ML-r2SCAN+rVV10 predicts that a Ba3Fe2O6(001) slab (I4/mmm) has an ionisation energy of 3.4 eV.
ML-r2SCAN with HSE06 band edges gives RuO2 on diamond(110) (remark: this method failed a lab check) a Schottky barrier to the conduction band of 3.8 eV.
ML-r2SCAN+rVV10 predicts that the (332) surface of Sc3Te4 (I-43d) has a work function Φ of 3.9 eV.
an ML model of a dielectric-dependent hybrid + spin-orbit coupling gives PbSnO3/AgTaO3 on a (001) SrTiO3 substrate (remark: this method failed a lab check) an Ev(first layer) - Ev(second layer) of 0.0 eV.
ML-r²SCAN predicts that Ru and Y on each other's sites in Y5Ru2O12 (C2/m) (charge: 0) has a close anti-site pair energy of 3.1 eV.
ML-LDA predicts that a SrIr2O5(001) slab (P4bm) has a surface formation energy of 1.0 J m-2.
ML-r²SCAN gives a-BaLaON (33 at.% Ba, 18.6 at.% La, 23.7 at.% O and 24.7 at.% N) (remark: a learned potential made the glass) a DC dielectric constant of 22.
ML-r2SCAN with HSE06 band edges predicts that Hg_Si in wurtzite-stannite Cu2HgSiS4 (remark: further charges may be stable) has a (-1/0) charge transition level above the VBM of 0.3 eV.